Surrogate-model predictions for known or invented materials (not simulated directly).

ML-r2SCAN+rVV10 with HSE06 band edges predicts that the orthorhombic AlInN₂(010) [wurtzite (10-10)]/orthorhombic SrCO₃(101) heterointerface has a valence offset (film less substrate) of 1.96 eV.
ML-r²SCAN gives Ag2BeSiTe4 (space group I-4) a formation energy of -0.19 eV per atom.
ML-HSE predicts that MoTi₇Mg₃CuO₁₆ (space group P1) has a formation energy of -2.81 eV per atom.
ML-r2SCAN with hybrid band edges predicts that Ge covered by a-SrS (remark: a learned potential made the glass; this method failed a lab check) has an electron barrier of 1.76 eV.